Estimates for ideal, clean interfaces

I4/mmm Y2BiO2(101) on P63/mmc Re(0001) by estimated r2SCAN+rVV10 => work of separation 1.79 J/m²
Fm-3m Ag(111) on Fm-3m YB12(100) by estimated r2SCAN+rVV10 => work of separation 1.86 J/m²